# Output of a DFT surrogate for materials that may not exist (not simulated directly)

With an ML model of a learned potential, we obtain for a-As31Ga14S42Se13 a mass density ρm of 3.59 g/cm^3.
With ML-r²SCAN+U, we obtain for MgNiIr4O8 (space group C2/m) (at 300 kelvin) a lattice thermal conductivity κ_pure of isotopically pure material of 22.1 W/mK.
With ML-HSE, we obtain for Rb2EuF5 (space group C2/m) a predicted band gap of 5.10 eV.
With ML-r²SCAN, we obtain for Sc7Ge2Te2 (space group Imm2) a formation enthalpy of -0.90 eV per atom.